Estimated by a model fitted to DFT

film of trigonal Ag2F(01-11) on hexagonal WC(10-10) by ML-predicted r2SCAN+rVV10 => work of separation 1.63 J/m²
film of C40 NbGe2(0001) on hexagonal AuSn(10-10) by ML-predicted r2SCAN+rVV10 => work of separation 1.7 J/m²
film of hexagonal Ti3Se4(10-10) on orthorhombic LaRh(010) by ML-predicted r2SCAN+rVV10 => work of separation 1.24 J/m²
film of L12 VRh3(100) on NaCl-type LuN(100) by ML-predicted r2SCAN+rVV10 (remark: this method failed a lab check: work of separation) => work of separation 2.39 J/m²
Pm-3m CsAu(110) on I41/amd ScPO4(100) by ML-predicted r2SCAN+rVV10 => work of separation 0.59 J/m²
film of orthorhombic Ir2Si(001) on L12 ScRh3(100) by ML-predicted r2SCAN+rVV10 => work of separation 4.22 J/m²
Ce(111)/orthorhombic perovskite-type LaScO3(100) interface by ML-predicted r2SCAN+rVV10 (remark: this method failed a lab check: a work of adhesion's change between two substrates) => work of separation 1.72 J/m²
Cr(110)/W-terminated CuAl2-type W2B(001) interface by ML-predicted r2SCAN+rVV10 (remark: this method has passed no lab check, and failed one on pairs that react) => work of separation 5.58 J/m²